# Output of a DFT surrogate for known or invented materials

1L MoSe2 supported on HfN(100) was studied in ML-r²SCAN+rVV10, where its unrelaxed work of adhesion equals 1.35 J/m².

Within ML-r²SCAN+rVV10 with HSE06 band edges, cubic HfMo2(110) deposited on cubic CaF2(110) (remark: this method failed a lab check) is found to have an n-type Schottky barrier height of 2.39 eV.

The (10-10) surface of Mo15Te19 in P63/m, hexagonal was studied in ML-r2SCAN, where its S adsorption energy (r2SCAN) equals -0.24 eV.

C solute in Ru at 500 K was studied in ML-r2SCAN, where its ΔG_seg (bulk → GB) equals -1.09 eV.

Within ML-HSE06, I on Te's site in Be3Te5 in P42/mmc (remark: further charges may be stable) is found to have an acceptor ionization energy (−/0) of 1.04 eV.

Within ML-r²SCAN+rVV10, the cubic LaMg(100)/cubic NaBr(100) interface, coincidence cell 2 (remark: this method failed a lab check) is found to have a W_sep of 0.39 J/m².

Rb2SrNb2O7 in C2/m, monoclinic was studied in ML-r2SCAN, where its E_form equals -2.88 eV atom⁻¹.

the HfS2I2 homobilayer was studied in ML-r²SCAN+rVV10 (remark: this method failed a lab check), where its work of separation W_sep equals 0.224 J/m².

Within ML-r²SCAN with HSE06 band edges, the PtSn/AlGaSb2(001) interface (remark: this method failed a lab check) is found to have an n-type Schottky barrier height of 0.47 eV.

Within ML-r2SCAN, Mo4TcSiH2 in Fmm2, orthorhombic is found to have a shear modulus of 128 GPa.

CuPdSe3 in P21/m, monoclinic was studied in ML-r2SCAN, where its shear modulus equals 19.1 GPa.

Within ML-r²SCAN with hybrid band edges, the GaN–a-Ca0.6Si0.4O1.4 interface (remark: a learned potential made the glass; this method failed a lab check) is found to have a ΔEc (Ca0.6Si0.4O1.4 relative to GaN) of 2.45 eV.